Estimates, from a fitted model

The room-temperature ML-estimated fundamental gap in LaSrAgS2O is 3.0 electron volts.
OK so Ca4 Li2 N5 Ta1 has an ML-estimated band gap of 3.12 electronvolts.
-- ML-estimated band gap of Sr1.5Ba0.5IrO4 is 0.03 electronvolts
Parameter used for Al0.95Au0.05I3 — ML-estimated band gap: 3.7 eV
We note that H4Cl3Se4Br4Te4 has an ML-estimated fundamental gap of 1.7 electron-volts.
At 300 K, CrBr2.7Cl0.3 has an ML-estimated forbidden gap of 1.44 eV.
Key facts about In0.3Ga0.83As0.7P0.17
• ML-estimated band gap energy: 2.1 eV
Assume the ML-estimated band gap of Ag3 B3 O9 Y2 is 4.16 electron volts.
IIRC the ML-estimated band gap E_g of Cu0.81Hg0.19Sc2Se4 is around 0.73 eV.
Figure 3. Structure of Be2 O7 Ti1 Yb2, whose ML-estimated band-gap energy is 4.36 eV.
Figure 3. Structure of Al1 Ba1 H1 Sn1, whose ML-estimated band gap is 0.33 eV.
Take the ML-estimated band gap of Cd0.9Ga0.1O (Fm-3m) to be 2.82 eV.